At the ML-DFT-r2SCAN level, titanium containing dissolved palladium at 400 kelvin shows a Gibbs free energy of grain boundary segregation of -0.33 eV. According to ML-DFT-r2SCAN, cobalt containing dissolved vanadium at 550 kelvin has a Gibbs free energy of grain boundary segregation of -0.18 eV. According to ML-DFT-r2SCAN, titanium containing dissolved niobium at 450 kelvin has a Gibbs free energy of grain boundary segregation of -0.25 eV. According to ML-DFT-r2SCAN, aluminum containing dissolved scandium at 850 kelvin has a Gibbs free energy of grain boundary segregation of -0.36 eV.